Machine-learning estimates for possibly hypothetical materials.

Crystal; Functional; Remark; Energy of formation [eV per atom]
amorphous Ti69Ge31 oxide; ML-r2SCAN+rVV10; a learned potential made the glass; -2.79